Properties predicted by machine learning for materials that may not exist (not simulated directly):

| crystal | space group | theory | states at Fermi level with spin-orbit coupling [per eV per atom] |
|---|---|---|---|
| Zr₅V₆In₅Mo₅ | Pmmm | ML-r2SCAN | 0.73 |
| Gd4Ti10Ag2Sb9 | P63/mcm | ML-r2SCAN | 0.497 |
| AuPd₂In₂ | P2₁/m | ML-r2SCAN | 0.324 |
| BaPd₃Au₂ | P6/mmm | ML-r2SCAN | 0.450 |
| CrNi₉Bi₂ | P4/mmm | ML-r2SCAN | 0.79 |
| Ca₆Au₅Sn | Cmmm | ML-r2SCAN | 0.477 |
| Au₇GeZn₂ | Pm | ML-r2SCAN | 0.276 |
| ZnFeCu₃Ir₃ | P4/mmm | ML-r2SCAN | 0.516 |
| La₄Sb₂N | P2₁/m | ML-r2SCAN | 0.482 |
| Mg₈IrGa₂ | Immm | ML-r2SCAN | 0.307 |
| Sn₃Sb₄ | P4̄3m | ML-r2SCAN+rVV10 | 0.0537 |
| Sr₄Rh₂Bi₅ | P2/m | ML-r2SCAN+rVV10 | 0.484 |
| Ca₄MgSiAs₅Pd₆ | P2₁/c | ML-r2SCAN | 0.366 |
| Ti₂Co₁₀Sn₃Sb₁₀Pd₁₅ | Amm2 | ML-r2SCAN | 0.371 |
| MgHfPd₂Ga₂In₂ | Cm | ML-r2SCAN | 0.305 |
| MgHf₅Ni₆ | Immm | ML-r2SCAN | 0.67 |